Estimates, from a fitted model

Columns: ML-estimated band gap energy [electron-volts]; ML-estimated high-frequency dielectric constant; ML-estimated Debye temperature θ_D [kelvin]; ML-estimated bulk modulus [GPa]
Ba2YIn0.85Ga0.15Te5 | 1.29 7.2 175 32.2
Cd4Bi2I3 | 1.54 9 118 23.5
MnHSO₅ (space group P2₁/c, monoclinic) | 2.51 3.2 408 42.2
Se0.8Te0.2 | 1.44 11 157 17.2
SbTe₀.₂₅O₀.₇₅I | 1.55 8 146 24.8
Na4Ca2Si3Se10 | 2.95 4.8 219 29.4
Tl₂PdS₁₀ | 1.67 6.8 179 20.1
P₁.₄As₀.₆Os | 0.99 16 483 199
LiBi0.98As0.02S2 | 0.58 10 227 39.8
Nb3Se6N | 0.50 14 239 66
Ag2SiHgSe4 | 1.55 7.7 168 47.3
NaFe2Tm3O8 (space group F-43m) | 2.17 4.5 442 162
WSe₁.₉₆Te₀.₀₁₆S₀.₀₀₄ | 1.57 12 231 51
CoH₄Br₃N | 3.22 3.4 205 16.4
Cr₀.₉₆Mn₀.₀₄Si₂ (space group I4/mmm, tetragonal) | 0.42 28 795 172
AgAl₀.₉In₀.₁O₂ | 3.15 4.9 437 168